Machine-learning estimates, not calculations

hexagonal Ta3AlC2(0001)/hexagonal BaAgSb(0001) by surrogate r²SCAN+rVV10 (remark: this method failed a lab check: work of separation) => work of separation 0.8 J/m2
body-centered cubic W(110)/hexagonal Pt2Si3(0001) by surrogate r²SCAN+rVV10 => work of separation 4 J/m2